Estimated by a model fitted to DFT

## orthorhombic Si2N2O(110) with a hexagonal Tm(10-10) overlayer
estimated r2SCAN+rVV10 results
remark: this method failed a lab check: work of separation
work of separation: 3.26 J/m²

## Ce(001) on PtCoO2(01−12) (delafossite structure)
estimated r2SCAN+rVV10 results
remark: this method has passed no lab check, and failed one on pairs that react
work of separation: 3.92 J/m²

## C2/m Pt3Si(10-1) on P63/mmc LiO(0001)
estimated r2SCAN+rVV10 results
remark: this method failed a lab check: work of separation
work of separation: 2.93 J/m²

## mullite-type Bi2Al4O9(100) with a rhombohedral BiFeO3(11-20) overlayer
estimated r2SCAN+rVV10 results
work of separation: 0.71 J/m²

## cubic BP(111)A with a hexagonal Ti2AlC(0001) overlayer
estimated r2SCAN+rVV10 results
remark: this method failed a lab check: work of separation
work of separation: 5.04 J/m²

## pyrochlore La2Sn2O7(100) with a cubic YIr2(100) overlayer
estimated r2SCAN+rVV10 results
remark: this method failed a lab check: work of separation
work of separation: 3.97 J/m²

## I4/mmm MoSi2(110) on F-43m AlSb(111)A
estimated r2SCAN+rVV10 results
remark: this method failed a lab check: work of separation
work of separation: 1.74 J/m²

## tetragonal Zr2Si(211) with a cubic Ir(111) overlayer
estimated r2SCAN+rVV10 results
work of separation: 5.16 J/m²

## tetragonal Ba4As2O(001) with a fcc Pb(111) overlayer
estimated r2SCAN+rVV10 results
remark: this method failed a lab check: work of separation
work of separation: 0.93 J/m²

## Li(110) on WSi-terminated W5Si3(110) (W5Si3 structure)
estimated r2SCAN+rVV10 results
remark: this method has passed no lab check, and failed one on pairs that react
work of separation: 2.36 J/m²

## cubic MgPd(110) with a MAX-phase Ti2GaN(0001) overlayer
estimated r2SCAN+rVV10 results
work of separation: 3.72 J/m²

## P63/mmc NiAs(10-10) on Fm-3m HfC(100)
estimated r2SCAN+rVV10 results
work of separation: 1.31 J/m²